Surrogate-model predictions

Formula	Space group	System	Theory	Remark	Result
beta-Ga2O3	C2/m	W substituting for Ga directly beside a single Be atom replacing Ga	ML-HSE06	-	binding energy for Be_Ga(-1) + W_Ga(+3) → Be_Ga–W_Ga(+2) 1.42 eV
diamond cubic Si	Fd-3m	interstitial Mn next to a N_i interstitial	ML-predicted HSE06	-	neutral binding energy 2.47 eV
wurtzite AlN	P63mc	substitutional Be on the Al site as a nearest neighbour of substitutional As on the N site	ML-HSE06	-	pair binding energy for a Fermi level at the conduction band's bottom 0.61 eV
3C-SiC	F-43m	N-on-C substitution and the Y-on-Si substitution side by side	surrogate HSE06	shallow levels aren't counted	transition level below conduction band (+1/0) 2.08 eV
ZrO2	-	Si_Zr + V_Zr complex carrying total charge -4, tetragonal	ML-predicted r2SCAN	-	hopping barrier for long-range diffusion 3.23 eV
wurtzite GaN	-	Sb_Ga substitution beside Ag in place of one Ga atom	surrogate HSE06	-	binding energy of the complex formed via Ag_Ga(-2) + Sb_Ga(+2) → Ag_Ga–Sb_Ga(0) 1.73 eV
ZrSiO4	I41/amd	Cd on the Zr site paired with K at a Si site	surrogate HSE06	-	fixed-charge binding energy (q = 0) 1.6 eV
zinc-blende ZnS	-	P on S's site next to Zr on Zn's site	estimated HSE06	-	binding energy of the complex formed via P_S(-1) + Zr_Zn(+2) → P_S–Zr_Zn(+1) 1.37 eV
tetragonal SrTiO3	I4/mcm	Sc_Ti-N_i complex	ML-HSE06	shallow levels aren't counted	+1/0 ionization level above the VBM 1.51 eV
zinc-blende GaAs	-	substitutional yttrium on the gallium sublattice beside a fluorine atom occupying an arsenic site	ML-predicted HSE06	shallow levels aren't counted	position of the +1/0 level above the VBM 0.63 eV
HfZrO4	Pc	P migration by the interstitial mechanism, ordered ferroelectric, charge +1	surrogate HSE06	-	hopping barrier for long-range diffusion 1.16 eV
C	Fd-3m	single O atom replacing C immediately neighbouring Te substituting for C	surrogate HSE06	shallow levels aren't counted	transition level above valence band (+2/+1) 1.43 eV
BAs	F-43m	vacancy-mediated Zr_B (V_B partner) in the +2 charge state, zinc-blende	surrogate HSE06	-	kinetic barrier to long-range diffusion 3.94 eV
zinc-blende GaP	-	B on the Ga sublattice and a single Te atom replacing P side by side	estimated HSE06	-	energy gain upon B_Ga(0) + Te_P(+1) → B_Ga–Te_P(+1) 0.24 eV
α-SnO	P4/nmm	Sc on Sn's site next to Sr on Sn's site	estimated HSE06	-	binding energy (positive if they attract) (between neutral defects) 0.12 eV
corundum (Al2O3)	-	Y at a site normally held by Al with the Al_O substitutional defect as its nearest neighbour	ML-HSE06	shallow levels aren't counted	thermodynamic -1/-3 level above the valence band 8.1 eV
crystalline InGaZnO4, with Ga and Zn ordered in rows	-	single Sn atom replacing In next to Be on the In sublattice	surrogate HSE06	-	binding energy (positive if they attract) (Be_In(0) + Sn_In(+1) → Be_In–Sn_In(+1)) 0.05 eV
2H-WS2	P63/mmc	Sr_W substitution paired with a Ti atom occupying a W site	estimated HSE06	-	binding energy (positive if they attract) (between neutral defects) 1.01 eV
bixbyite Sc2O3	-	interstitial F next to interstitial N	surrogate HSE06	shallow levels aren't counted	thermodynamic charge transition level (+1/0) from the valence band 2.16 eV
cubic InP	F-43m	V_In defect adjacent to a single La atom replacing In	surrogate HSE06	shallow levels aren't counted	-2/-3 level, VBM-referenced 1.03 eV
Si3N4	P63/m	interstitial Mn diffusion, β-phase, charge +1	surrogate r2SCAN	-	migration barrier 0.2 eV
monoclinic HfO2	-	B on the Hf site paired with Mn on the Hf site	surrogate HSE06	-	binding energy at E_F = the conduction band's bottom -0.54 eV
AlAs	-	Ga on the Al site paired with a Al vacancy in the -3 charge state, zinc-blende	estimated r2SCAN	-	migration energy 1.97 eV
bixbyite In2O3	-	nearest-neighbor pair of a nitrogen interstitial and substitutional sulfur on the oxygen sublattice	ML-HSE06	-	binding energy (positive if they attract) (S_O(0) + N_i(-1) → S_O–N_i(-1)) 0.22 eV